Rough figures, taken from calculations and perturbed at random.

The approximate r2SCAN prediction for the 2D migration barrier in the (0 0 1) plane of He_{i} migration in bulk 2H-molybdenum disulfide (charge state 0) is 0.8 eV.
When substitutional Pb on Ge or Si sites at the Si/Si0.75Ge0.25(001) heterointerface (1.66×10¹⁴ atoms/cm²) (remark: the alloy is an ordered stand-in) is treated with approximate r2SCAN, the energy at the substitutional site in the second Si atomic layer relative to the main interface site is 0.04 eV.
For Al0.25Ga0.75N on (0001) GaN with Bi substitution for N at the interface (0.95×10¹⁴ atoms/cm²), the bulk-to-interface segregation energy ΔE_seg (Al0.25Ga0.75N bulk reference) expected from approximate r2SCAN is about -0.48 eV.
The value we adopt for the approximate r2SCAN with HSE06 band edges n-type Schottky barrier height of Ru2Si on a GaP(110) substrate (remark: this method failed a lab check: a barrier's change between two contacts on one III–V crystal; this method failed a lab check: a barrier's change between two nitrides or other such compounds on Si or Ge) is 1.11 eV.
The approximate r2SCAN+rVV10 with HSE06 band edges data give the p-type Schottky barrier height for the cubic Mo3Al2C(110)/cubic CdS(110) interface (remark: this method failed a lab check: a barrier's change between two metals on one substrate) as about 2.4 eV.
If you need the valence band offset of LaAlO3 with respect to Gd3BiO3 for cubic LaAlO3(110)/monoclinic Gd3BiO3(20-1) (remark: 4f levels left out), approximate r2SCAN+rVV10 with HSE06 band edges gives about -5.02 eV.
For a system consisting of Ge-vacancy-assisted migration of Ge-site C in diamond-cubic germanium (charge state -2), the approximate r2SCAN highest saddle-point energy for solute jumps is 2.28 eV.
When the (Mg_{Hf}–Nb_{Hf}) defect complex in m-hafnium oxide is treated with approximate r2SCAN, the complex binding energy (Mg_{Hf} (q = -2) + Nb_{Hf} (q = -1) → (Mg_{Hf}–Nb_{Hf}) (q = -3), > 0 is attractive) is -0.3 eV.
With exchange and correlation described by approximate HSE06 + SOC, the valence band offset of Hg0.6875Mg0.3125S with respect to CdS0.5625Se0.4375 for the Hg0.6875Mg0.3125S–CdS0.5625Se0.4375 heterointerface (substrate: InP(110)) is -0.21 eV.
This section concerns the (Al_{Si}–B_{Si}) defect complex in beta-silicon nitride, whose complex binding energy (Al_{Si} (q = -1) + B_{Si} (q = -1) → (Al_{Si}–B_{Si}) (q = -2), > 0 is attractive) in approximate HSE06 is about -0.61 eV.
Evaluating the complex binding energy (neutral defects, > 0 is attractive) for the (C_{O}–Ge_{Zr}) defect complex in m-zirconia with approximate HSE06 gives 1.8 eV.
